ML-r²SCAN+rVV10 predicts that a film of ThSe (100) (Fm-3m) on Cs (110) (Im-3m), coincidence cell 2 has a work function difference (ThSe minus Cs) of 0.59 eV.

ML-r2SCAN predicts that Zr5Pd9P7 (Amm2) has a bandwidth of hyperbolic dispersion of 0.000 eV.

ML-r²SCAN + SOC gives RbZn2PH2 (Cmcm, No. 63) a spin-orbit-induced spin splitting in the conduction band of 0.0 meV.

ML-r2SCAN predicts that PtTi6C4 (Cmcm, No. 63) has a bare conduction-electron plasma energy E_p of 2.96 eV.

ML-r²SCAN + SOC predicts that C9H19O4AsSi (P21, No. 4) has an E_g (r2SCAN+SOC) of 5.00 eV.

ML-r²SCAN shifted to the HSE06 gap predicts that LuTiF7 (P21/c, No. 14) has an α_dir(589 nm) of 0.0 per μm.

ML-r²SCAN+U+rVV10 predicts that CoIrAsO6 (P-31c) has an energy of the lowest non-ferromagnetic order relative to the ferromagnetic state of -13 meV per magnetic atom.

ML-r2SCAN gives Al2MgSn3 (I-4m2, No. 119) a crystal density of 4.72 g/cc.